SrNiZn2 in Pmmm
functional: ML-DFT (r2SCAN)
volume-normalised absorption cross-section of a small spherical particle in water over 700–1350 nm: 6.03 μm²/μm³

Sc2Au5SnB2 in P4/mbm
functional: ML-DFT (r2SCAN)
volume-normalised absorption cross-section of a small spherical particle in water over 700–1350 nm: 4.88 μm²/μm³

Al10Co5Cu3Sr8Zn4 in R-3m
functional: ML-DFT (r2SCAN)
volume-normalised absorption cross-section of a small spherical particle in water over 700–1350 nm: 5.98 μm²/μm³

As4Ge8Hf9Sc12Sn3 in P21/m
functional: ML-DFT (r2SCAN)
volume-normalised absorption cross-section of a small spherical particle in water over 700–1350 nm: 5.25 μm²/μm³

BaCu2NaP4Sn2 in P-4m2
functional: ML-DFT (r2SCAN)
volume-normalised absorption cross-section of a small spherical particle in water over 700–1350 nm: 5.18 μm²/μm³

Ag4Ga5La5Pd5Pt2 in R3m
functional: ML-DFT (r2SCAN)
volume-normalised absorption cross-section of a small spherical particle in water over 700–1350 nm: 5.98 μm²/μm³

TiZn2 in Imma
functional: ML-DFT (r2SCAN)
volume-normalised absorption cross-section of a small spherical particle in water over 700–1350 nm: 5.75 μm²/μm³

ScTaV4 in F-43m
functional: ML-DFT (r2SCAN)
volume-normalised absorption cross-section of a small spherical particle in water over 700–1350 nm: 3.77 μm²/μm³

Al5CuIrSr in Imm2
functional: ML-DFT (r2SCAN)
volume-normalised absorption cross-section of a small spherical particle in water over 700–1350 nm: 5.05 μm²/μm³

Ba3Pd2Zn4 in C2/m
functional: ML-DFT (r2SCAN)
volume-normalised absorption cross-section of a small spherical particle in water over 700–1350 nm: 6.37 μm²/μm³

Cu7Fe7Pd8Pt7Rh7 in P21
functional: ML-DFT (r2SCAN)
volume-normalised absorption cross-section of a small spherical particle in water over 700–1350 nm: 3.16 μm²/μm³

Cr4Pt5Rh4 in I4/m
functional: ML-DFT (r2SCAN)
volume-normalised absorption cross-section of a small spherical particle in water over 700–1350 nm: 2.63 μm²/μm³